ML estimates for materials that may not exist (not first-principles results):

The (201) surface of CoPdSe3 (C2/m) was studied in an ML model of the study of adsorption in HSE06 (starting from r2SCAN's structures), where its adsorption energy of N by HSE06 equals 2.07 eV.
Within ML-r²SCAN, Ba<sub>2</sub>ScNbO<sub>6</sub> (Fm-3m, cubic) is found to have a mean electron mass of 0.73 m_e.
Pm-3m Ca3PN(110) on R-3c NdAlO3(10-14) was studied in ML-r2SCAN+rVV10 (remark: this method failed a lab check), where its work of separation equals 0.95 J/m².
Within ML-r2SCAN+rVV10 with HSE06 band edges, the P6<sub>3</sub>/mmc NbSe<sub>2</sub>(0001)/P4<sub>2</sub>/mnm ZnSb<sub>2</sub>O<sub>6</sub>(100) interface (remark: this method failed a lab check) is found to have an electron barrier of -0.08 eV.
Within ML-r2SCAN+rVV10, the (11-20) face of Fe<sub>2</sub>AlN<sub>3</sub> (P3m1, trigonal) is found to have an ionization energy of 4.73 eV.
Beryllium replacing boron in NaPbB<sub>5</sub>O<sub>9</sub> (P2<sub>1</sub>/c, monoclinic) was studied in ML-HSE (remark: further charges may be stable), where its transition level above valence band (0/-1) equals 0.96 eV.
Within ML-r²SCAN, Fe<sub>3</sub>Ga<sub>4</sub>Ge<sub>3</sub> (Im-3m, cubic) is found to have an energy of formation of 0.10 eV/atom.
Within ML-r²SCAN, the (20-1) face of La<sub>3</sub>IrAg (P-1, triclinic) is found to have a work function of 2.78 eV.
P-3m1 HfTe2(0001) on Fm-3m SrO(100) was studied in ML-r2SCAN+rVV10 (remark: this method failed a lab check), where its work of separation equals 0.38 J/m².
The (211) face of Li<sub>3</sub>La<sub>3</sub>As<sub>4</sub> (I-43d, cubic) (from the bulk band edges) was studied in ML-HSE, where its ionization energy equals 3.72 eV.
Within ML-r2SCAN+rVV10, monolayer BiOBr on VSe2 is found to have a unrelaxed work of separation of 0.24 J/m².
Within ML-r2SCAN+rVV10, K<sub>6</sub>Ca<sub>2</sub>AcAs<sub>3</sub>P<sub>4</sub> (I4<sub>1</sub>/a, tetragonal) is found to have a bulk modulus of 28.7 GPa.
Li in the Cu matrix (T = 750 K) was studied in ML-r²SCAN, where its free energy of segregation to grain boundaries equals -0.23 eV.
Within ML-r²SCAN, the (01-12) surface of MnScO2 (R-3m) is found to have an ionization energy of 3.34 eV.
The (111) surface of BaLa2Al2S7 (I4/mmm) (from the bulk band edges) was studied in ML-HSE, where its ionization energy equals 5.61 eV.
The (121) face of C<sub>4</sub>H<sub>6</sub>CuO<sub>5</sub> (Pmn2<sub>1</sub>, orthorhombic) was studied in ML-r2SCAN+rVV10, where its ionization energy equals 6.06 eV.
the Pt(111)/YAlO<sub>3</sub>(001) (orthorhombic perovskite type) interface was studied in ML-r2SCAN+rVV10 with HSE06 band edges, where its electron barrier equals 4.23 eV.
Te<sub>0.38</sub>Se<sub>0.23</sub>Ge<sub>0.17</sub>Ga<sub>0.11</sub>Sb<sub>0.11</sub> glass was studied in an ML model of a learned potential, where its density equals 5.21 g/cm³.
the interface of GaAs<sub>1−x</sub>Sb<sub>x</sub> (x = 0.125) with GaP<sub>1−x</sub>Sb<sub>x</sub> (x = 0.3125) grown on Al<sub>0.5</sub>Ga<sub>0.5</sub>As(001) was studied in ML-HSE06+SOC (remark: this method failed a lab check), where its hole barrier from the first layer into the second equals 0.04 eV.
the Re(0001)/Si<sub>3</sub>N<sub>4</sub>(0001) (β-silicon nitride structure) interface was studied in ML-r2SCAN+rVV10 with HSE06 band edges, where its electron barrier equals 3.82 eV.
Mg<sub>3</sub>Pd<sub>5</sub>Cu (I4mm, tetragonal) was studied in ML-r²SCAN, where its bulk modulus equals 124 GPa.
Within ML-r2SCAN+rVV10, Sr<sub>0.83</sub>Si<sub>0.13</sub>Zr<sub>0.04</sub>O<sub>1.17</sub> glass (remark: a learned potential made the glass) is found to have a density of 4.36 g/cm³.
the Fe(110)/Ti<sub>2</sub>N(111) (anti-rutile type) interface was studied in ML-r2SCAN+rVV10 (remark: this method failed a lab check), where its work of separation equals 3.54 J/m².
Se<sub>0.46</sub>Ge<sub>0.41</sub>Nb<sub>0.13</sub> glass was studied in ML-r2SCAN+rVV10 (remark: a learned potential made the glass), where its formation energy equals -0.25 eV/atom.
Si0.75Ge0.25/Zn0.8125Cd0.0625Mg0.125Se on Si0.75Ge0.25(001) was studied in ML-HSE06+SOC (remark: this method failed a lab check), where its hole barrier from the first layer into the second equals 0.79 eV.
Within ML-r²SCAN, La<sub>2</sub>NdCuAl<sub>2</sub>O<sub>9</sub> (P-3c1, trigonal) is found to have an electronic permittivity of 6.12.
Within ML-r²SCAN, NiGa<sub>3</sub>O<sub>3</sub> (P321, trigonal) is found to have an estimated band gap of 0.00 eV.
Sb<sub>0.31</sub>Te<sub>0.29</sub>Si<sub>0.27</sub>Se<sub>0.13</sub> glass was studied in ML-r2SCAN+rVV10 (remark: a learned potential made the glass), where its formation energy equals 0.01 eV/atom.
Within ML-r²SCAN, SrRhSb<sub>2</sub> (Cmcm, orthorhombic) is found to have a shear modulus of 24.4 GPa.
monolayer TiS3 on Ga(010) was studied in ML-r2SCAN+rVV10 with HSE06 band edges (remark: this method failed a lab check), where its electron barrier equals 0.18 eV.
Within ML-r²SCAN, the interface between largely disordered Hf<sub>3</sub>Be and a-Al<sub>2</sub>O<sub>3</sub> (remark: a learned potential made the glass; this method failed a lab check) is found to have an effective work function of 3.59 eV.
Within ML-r²SCAN, CaAgIn (Imm2, orthorhombic) is found to have a plasma frequency of 4.13 eV.